{"formula": "InP0.875Sb0.125/In0.0625Al0.75Ga0.1875Sb heterojunction grown on GaSb(001)", "xc": "ML-HSE06 + SOC", "remark": "this method failed a lab check", "electron barrier from the first layer into the second [eV]": 1.03}
{"formula": "In0.375Ga0.625As/In0.9375Al0.0625P heterojunction grown on InP(001)", "xc": "ML-HSE06 + SOC", "remark": "this method failed a lab check", "electron barrier from the first layer into the second [eV]": 0.38}